Neural-network predictions for known or invented materials (not calculations).

Ga2Rh5As [#55] by ML-r²SCAN => minimum unscreened ħω_p over polarizations 2.25 eV
Bi4Ga3Mg3Ba2 [#141] by ML-r2SCAN+rVV10 => luminous transmittance T_lum for a 10 nm thin film 20.4 %
Sn2InZnMg4 [#11] by ML-r2SCAN+rVV10 => ε_2 at 3 eV excluding the intraband (Drude) term 13.5
Ti2CoZn2 [Cmmm] by ML-r²SCAN => λ × ρ_0 15.2 ×10⁻¹⁶ Ω m²
OsScRa2O6 [#225] by ML-HSE06 => optical refractive index 2.30
La2GeF2 [P-3m1] by ML-r2SCAN + spin-orbit coupling => conduction-electron spin splitting 0.0 meV
La8InCo2 [P4mm] by ML-r²SCAN => ε_2 at 0.5 eV excluding the intraband (Drude) term 83
Fe6Ga2Al31Mg3Hf [#229] by ML-r²SCAN => predicted band gap including spin-orbit coupling 0.00 eV